Estimated by a model fitted to DFT

Calculations on the NaI(110)/ZnGeP2(110) interface with ML-estimated r2SCAN+rVV10 yield a work of separation (WoS) of 0.33 J/m².